Surrogate-model predictions

Formula  Functional  Remark  Work of separation [J/m²]
P213 CoSi(110) on P3121 IrGe4(0001)  estimated r²SCAN+rVV10  -  2.4
C2/m Hf2Te(001) on Pm-3m SrMg(100)  estimated r²SCAN+rVV10  -  1.1
hafnium digermanide (010)/LaPt₂(110) stack  estimated r²SCAN+rVV10  -  2.9
HfRu(100)/Pt₂B(0001) stack  estimated r²SCAN+rVV10  -  5.1
barium carbonate (100)/barium metasilicate (001) stack  estimated r²SCAN+rVV10  -  0.7
erbium oxyselenide (0001)/hafnium diselenide (0001) stack  estimated r²SCAN+rVV10  -  0.5
orthorhombic barium titanate (010)/lanthanum scandate (001) stack  estimated r²SCAN+rVV10  -  2.8
osmium(101̄0)/calcium(100) stack  estimated r²SCAN+rVV10  -  2.8
P63/mmc TiSe(10-10) on Cmcm NiB(010)  estimated r²SCAN+rVV10  -  1.5
P6/mmm Li3N(10-10) on Fm-3m Cs2PbCl6(110)  estimated r²SCAN+rVV10  -  1.2
iridium trifluoride (101̄1)/scandium tantalate (010) stack  estimated r²SCAN+rVV10  -  1.2
KLaO₂(0001)/SrMg₂As₂(0001) stack  estimated r²SCAN+rVV10  -  0.3
osmium(0001)/terbium(0001) stack  estimated r²SCAN+rVV10  -  4.2
PdCoO₂(0001)/sodium telluride (110) stack  estimated r²SCAN+rVV10  this method failed a lab check: work of separation  1.6
P42/mnm IrO2(101) on Fm-3m TbTe(100)  estimated r²SCAN+rVV10  -  2.5
R-3c Ni3C(01-12) on Pm-3m Ti3InN(111)  estimated r²SCAN+rVV10  -  4.5
Sr₂SnS₄(010)/potassium niobate (010) stack  estimated r²SCAN+rVV10  -  1
tantalum nitride (101̄0) [P6̄m2]/rubidium hexachlorotellurate (110) stack  estimated r²SCAN+rVV10  this method failed a lab check: work of separation  0.2
Pm-3m TbZn(110) on R-3m SrZrN2(10-14)  estimated r²SCAN+rVV10  this method failed a lab check: work of separation  1.6
Pm-3m PdCu3(110) on F-43m CdS(110)  estimated r²SCAN+rVV10  this method failed a lab check: work of separation  1.5
Cu₃Au(111)/BaMg₂As₂(0001) stack  estimated r²SCAN+rVV10  this method failed a lab check: work of separation  1.3
PtIn₂(111)/zinc ferrite (111) stack  estimated r²SCAN+rVV10  this method failed a lab check: work of separation  1.3
Cr₅B₃(112)/zinc silicon nitride (100) stack  estimated r²SCAN+rVV10  this method failed a lab check: work of separation  2.8
ruthenium diboride (100)/molybdenum(111) stack  estimated r²SCAN+rVV10  -  4.8
P63/mmc Mg(10-10) on P63/mcm Ta5N6(0001)  estimated r²SCAN+rVV10  -  2.1
c-BN(100)/sodium azide (011̄2) stack  estimated r²SCAN+rVV10  -  1.2
Zr₃GeO₈(001)/thallium tetrafluoroaluminate (001) stack  estimated r²SCAN+rVV10  -  0.4
Pm-3m YPt3(100) on Fm-3m NdSb(100)  estimated r²SCAN+rVV10  -  2.7
Pm-3m MgAu(110) on P42/mnm MgF2(101)  estimated r²SCAN+rVV10  this method failed a lab check: work of separation  1
titanium aluminide (001)/bismuth diselenide (101̄) stack  estimated r²SCAN+rVV10  this method failed a lab check: work of separation  3.8
thallium(I) oxide (0001)/zinc metasilicate (100) stack  estimated r²SCAN+rVV10  -  0.8
Ta(110) on Sn-ended Zr2SnC(0001) (211 MAX structure)  estimated r²SCAN+rVV10  this method has passed no lab check, and failed one on pairs that react  3.7